Calculated results with some random noise added

La substituting for Hf directly beside the Mg-on-Hf substitution in HfZrO4 (Pc) (an ordered alloy) was studied in approximate HSE06 (remark: the host may rearrange around La_Hf–Mg_Hf(+2); the host may rearrange around La_Hf–Mg_Hf(+1)), where its distance of the +2/+1 level below the conduction band equals 5.09 eV.
C interstitial with charge +4 in TiO2 (rutile) was studied in approximate HSE06, where its activation energy for migration (along [0 0 1]) equals 0.88 eV.
Within approximate r2SCAN, Al_Hf–V_Hf pair with charge -5 in monoclinic HfO2 (remark: The guest and the vacancy have formal charges of one sign, so they may repel, and be kept together only by the definition) is found to have a rate-limiting migration barrier (along [0 0 1]) of 1.61 eV.
Within approximate HSE06, interstitially diffusing Zr in charge state +2 in α-Al2O3 is found to have a rate-limiting migration barrier (along [0 0 1]) of 3.15 eV.